Surrogate-model predictions

* P-3m1 Ti2O(01-11) on R-3m NaInSe2(10-14): ML-r²SCAN+rVV10 (remark: this method failed a lab check: work of separation) interface separation energy 1.8 J/m^2
* PrCd(100)/TiO2(112) (I4_1/amd) junction: ML-r²SCAN+rVV10 (remark: this method failed a lab check: work of separation) interface separation energy 2.4 J/m^2